Estimates for ideal, clean interfaces

Calculations on a film of CaZn$_{2}$P$_{2}$(0001) on BAs(111)B with estimated r2SCAN+rVV10 yield a work of separation W$_{sep}$ of 1.7 J/m².
With estimated r2SCAN+rVV10, we obtain for a film of Nb$_{3}$Al$_{2}$C(110) on BeTe(110) (remark: this method failed a lab check: work of separation) a work of separation W$_{sep}$ of 1.6 J/m².
Calculations on Im-3m Cs(100) on F-43m InP(110) with estimated r2SCAN+rVV10 (remark: this method failed a lab check: work of separation) yield a work of separation W$_{sep}$ of 0.9 J/m².
With estimated r2SCAN+rVV10, we obtain for a film of Na(110) on Er$_{2}$O$_{2}$Se(0001) (remark: this method failed a lab check: work of separation) a work of separation W$_{sep}$ of 0.8 J/m².
Calculations on a film of Hf(0001) on Ta$_{2}$C(0001) with estimated r2SCAN+rVV10 yield a work of separation W$_{sep}$ of 5.3 J/m².
Calculations on a film of RuB$_{2}$(001) on V$_{3}$B$_{4}$(001) with estimated r2SCAN+rVV10 yield a work of separation W$_{sep}$ of 5.2 J/m².
Calculations on a film of Pt(100) on Fe$_{3}$Al$_{2}$Si$_{3}$(001) with estimated r2SCAN+rVV10 (remark: this method failed a lab check: work of separation) yield a work of separation W$_{sep}$ of 5.3 J/m².
With estimated r2SCAN+rVV10, we obtain for a film of VN(100) on Co$_{2}$FeAl(110) a work of separation W$_{sep}$ of 2.5 J/m².
Calculations on Pnma MoGe2(001) on Cmc21 WP2(010) with estimated r2SCAN+rVV10 yield a work of separation W$_{sep}$ of 2.2 J/m².
Calculations on Ag(001) on top of Pd$_{2}$Si(0001) with estimated r2SCAN+rVV10 (remark: this method has passed no lab check, and failed one on pairs that react) yield a work of separation W$_{sep}$ of 2.3 J/m².
Calculations on a film of NiGe(001) on Li(110) with estimated r2SCAN+rVV10 yield a work of separation W$_{sep}$ of 2.4 J/m².
Calculations on Pm-3m YPt3(111) on Pbam Ca2SnO4(010) with estimated r2SCAN+rVV10 (remark: this method failed a lab check: work of separation) yield a work of separation W$_{sep}$ of 2.1 J/m².
Calculations on Fm-3m Al(111) on Fddd Ag2SO4(001) with estimated r2SCAN+rVV10 (remark: this method failed a lab check: work of separation) yield a work of separation W$_{sep}$ of 1.6 J/m².
Calculations on RuAl(110) on top of zinc blende-structured SiC(110) with estimated r2SCAN+rVV10 (remark: this method failed its lab check) yield a work of separation W$_{sep}$ of 3.7 J/m².
Calculations on a film of YAg(110) on GeS(001) with estimated r2SCAN+rVV10 (remark: this method failed a lab check: work of separation) yield a work of separation W$_{sep}$ of 1.7 J/m².
Calculations on Fm-3m ScB12(111) on P63/mmc NiSb(0001) with estimated r2SCAN+rVV10 yield a work of separation W$_{sep}$ of 4.1 J/m².